Estimates, from a fitted model

ML-estimated band gap [electronvolts]
Cd3Dy2As3.85Sb0.15S16 | 2.3
SnBeAs2 | 1.2
In0.73Ga0.27P | 1.7
CsN5O9Pb | 3.1
Li3CuGa5O10 | 3.0
Na0.92K0.08Br | 6.9
As0.88GaBi0.12 | 0.71
Ge0.38Sn0.62Sb2Te4 | 0.37
In0.19Sn0.81Te | 0.20
Nb0.9V0.1O2 | 0.54
NaLiP6Ir2O19 | 3.4
Sr0.01Ba0.99BiSe3 | 0.8
ZrCdS3 | 2.1
Ca0.87Sr0.13TiGeO5 | 3.6
Li0.2Mg0.8Ta2O5.85N0.1 | 4.2
S0.2Te0.8 | 0.67
AlAgHg2Te4 [I-42m] | 0.67
InCuCsS4 | 1.5
Cu0.635Ga0.558Al0.062Ge0.375S2 | 2.4
K3Gd0.15Yb0.85P2O8 | 3.8
KB3O5 | 6.9
In3Si7Ag3Se20 | 1.8
Co1.92In0.08S3 [R-3c] | 0.31
Br2CaH8O4 | 5.8
YbSeBr | 2.2
Y0.94Er0.06SbPd | 0.22
WO2.6F0.4 | 3.4
BaSe2TeS4 | 1.9
Gd0.9Sc1.1Se3 | 1.2
NbS0.5O1.5 | 0.64
Cs2Sn0.91In0.1I5.9 | 1.2
Ca4ScB3O10 | 6.1